Estimates, from a fitted model

# ML-estimated Youngs modulus [GPa]; ML-estimated bulk modulus [gigapascals]
I4/mmm Mg₂Hf is 90 62
P-62m Er₆MnRh₂ is 59 70
Zr₆C₇V₄N₃ is 390 235
P6₃/mmc Ti₃Sn₀.₁₉Ge₀.₈₁C₂ is 310 180
TaGaSr₂S₆ is 67 57
Hf₀.₈₅Nb₀.₁₅C is 460 247
Ta₀.₄₉₄Hf₀.₄₅Pt₀.₀₅Nb₀.₀₀₆C₀.₉₆ is 460 295
Im-3 Ba₀.₉₂Ni₄Sb₃.₂₅Sn₈.₇₅ is 110 84